Estimates, from a fitted model

material=Mo3P5.57Te1.43, property=ML-estimated C44, value=47 gigapascals